# Estimates from a network trained on simulations for materials that may not exist

We ran ML-r2SCAN on HfMnAs<sub>2</sub> (P-3m1, No. 164) and found that its spin polarisation of current is 21 %.
When Mo8Si15P (P4mm) is calculated with ML-r2SCAN+rVV10, the spin polarisation of current is -10 %.
We ran ML-r2SCAN on ordered Sr<sub>0.5</sub>Ca<sub>0.5</sub>NiAs (P-3m1, No. 164) and found that its spin polarisation of current is -4 %.
We ran ML-r2SCAN on Hf<sub>4</sub>Ru<sub>3</sub>Ir (I4/mmm, No. 139) and found that its spin polarisation of current is 18 %.
When Y<sub>2</sub>Sc<sub>2</sub>PaRuO<sub>12</sub> (P-31c, No. 163) is calculated with ML-r2SCAN, the spin polarisation of current is 100 %.
When Cu<sub>3</sub>Rh<sub>2</sub> (Cmmm, No. 65) is calculated with ML-r2SCAN, the spin polarisation of current is 13 %.
When MgTa2Mn3 (P4/mmm) is calculated with ML-r2SCAN, the spin polarisation of current is 22 %.
When Mg<sub>3</sub>Fe<sub>2</sub>InO<sub>9</sub> (P-3m1, No. 164) is calculated with ML-r2SCAN+U, the spin polarisation of current is 100 %.
We ran ML-r2SCAN on GdGa<sub>3</sub>C<sub>3</sub> (P6<sub>3</sub>/mmc, No. 194) and found that its spin polarisation of current is 75 %.
We ran ML-r2SCAN on Ni<sub>5</sub>Te<sub>4</sub>Se<sub>4</sub> (C2/m, No. 12) and found that its spin polarisation of current is 19 %.
When Ni<sub>4</sub>AgSe<sub>8</sub> (F-43m, No. 216) is calculated with ML-r2SCAN, the spin polarisation of current is 45 %.
When Ag<sub>3</sub>MoBr<sub>2</sub>Cl<sub>6</sub> (C2/m, No. 12) is calculated with ML-r2SCAN+U+rVV10, the spin polarisation of current is 79 %.
When MoPdSi (P-62m, No. 189) is calculated with ML-r2SCAN, the spin polarisation of current is 1 %.
We ran ML-r2SCAN on TaMn<sub>4</sub>Pt<sub>15</sub> (P4/mmm, No. 123) and found that its spin polarisation of current is 11 %.
We ran ML-r2SCAN on Ni2Pd3Pt3 (Pm-3n) and found that its spin polarisation of current is 18 %.
When Ta<sub>2</sub>NiPt<sub>8</sub> (C2/m, No. 12) is calculated with ML-r2SCAN, the spin polarisation of current is 3 %.
We ran ML-r2SCAN on ZrZnIr14 (P4/mmm) and found that its spin polarisation of current is 2 %.
We ran ML-r2SCAN on ZrCrMo (Pm, No. 6) and found that its spin polarisation of current is 0 %.
We ran ML-r2SCAN+rVV10 on GeNbFe4 (C2/m) and found that its spin polarisation of current is 26 %.
When Ce<sub>6</sub>Ir<sub>23</sub>Ga (Fm-3m, No. 225) is calculated with ML-r2SCAN, the spin polarisation of current is -6 %.
We ran ML-r2SCAN+rVV10 on Ca<sub>3</sub>Sc<sub>6</sub>MnSb<sub>3</sub> (P4mm, No. 99) and found that its spin polarisation of current is 7 %.
We ran ML-r2SCAN on MnGaNi<sub>2</sub>F<sub>2</sub> (Cmmm, No. 65) and found that its spin polarisation of current is 17 %.
When As<sub>4</sub>Ir<sub>2</sub>Ru<sub>3</sub> (Cmmm, No. 65) is calculated with ML-r2SCAN, the spin polarisation of current is 14 %.
We ran ML-r2SCAN on ZnFe<sub>5</sub>Co<sub>4</sub>Tc (C2/m, No. 12) and found that its spin polarisation of current is 55 %.
We ran ML-r2SCAN on InSi<sub>3</sub>Ge<sub>3</sub>IrPt (C2/m, No. 12) and found that its spin polarisation of current is 14 %.
We ran ML-r2SCAN on Ca2Co5GeB2 (P4/mbm) and found that its spin polarisation of current is 14 %.
We ran ML-r2SCAN on Ni<sub>3</sub>PtRh<sub>36</sub>Au<sub>8</sub> (P-6m2, No. 187) and found that its spin polarisation of current is 4 %.
When Fe<sub>15</sub>Al (Pm-3m, No. 221) is calculated with ML-r2SCAN, the spin polarisation of current is 59 %.
When Mg<sub>3</sub>Tl<sub>7</sub>VCrRh<sub>3</sub> (P1, No. 1) is calculated with ML-r2SCAN, the spin polarisation of current is 0 %.
We ran ML-r2SCAN on V<sub>3</sub>Co<sub>2</sub>Ni<sub>3</sub>Rh<sub>13</sub> (P-43m, No. 215) and found that its spin polarisation of current is -9 %.
We ran ML-r2SCAN on CaLaIrPd (F-43m) and found that its spin polarisation of current is 3 %.
When AuNi<sub>2</sub>F<sub>6</sub> (Fd-3m, No. 227) is calculated with ML-r2SCAN+U, the spin polarisation of current is 87 %.